| Crystal | Space group | Theory | Remark | Result |
|---|---|---|---|---|
| Os3Sr/amorphous HfO2 stack | - | ML-r2SCAN | a learned potential made the glass | unrelaxed work of separation 2.26 J/m² |
| monoclinic Na2MnTa2O8 | C2/c, monoclinic | ML-r2SCAN+U | - | hole mass 7.1 m_e |